ML estimates (not simulated directly)

According to ML-r2SCAN+rVV10, ordered Mg<sub>3</sub>Mo<sub>0.5</sub>W<sub>0.5</sub>O<sub>6</sub> [I4/mmm] has a density of 4.84 g/cm³.

According to ML-r2SCAN with HSE06 band edges, Co-site Ni in Co<sub>2</sub>Ge<sub>2</sub>O<sub>7</sub> [C2/m] (remark: further charges may be stable) has a transition level below conduction band (+1/0) of 2.50 eV.

At the ML-r2SCAN + spin-orbit coupling level, Sr4Y6Se13 [P21/m] shows a conduction spin splitting of 0.0 meV.

According to ML-r²SCAN, AlFe<sub>6</sub>Hf<sub>5</sub> [Immm] has a reflectance (550 nm) of 50.4 %.

At the ML-PBEsol level, Al<sub>3</sub>Mn<sub>2</sub>Si [Pn-3m] shows a magnetic moment of 0.010 μB/atom.

At the ML-r²SCAN level, VSr<sub>2</sub>KO<sub>5</sub> [I4/mcm] shows a magnetic moment of 0.000 μB/atom.

According to ML-r²SCAN, Al<sub>3</sub>La<sub>2</sub>CsS<sub>8</sub> [Cmc2<sub>1</sub>] (at a temperature of 300 K) has a frequency below which heat is carried (50%) of 36.1 cm-1.

According to ML-HSE06, Ti<sub>2</sub>MnZnO<sub>6</sub> [R3] has an electronic polarisability of 14.1 Å³ per formula unit.